Estimated by a model fitted to DFT

| crystal | theory | work of separation [J m-2] |
|---|---|---|
| Na(110) covered by body-centered cubic W(111) | ML-predicted r²SCAN+rVV10 | 1.5 |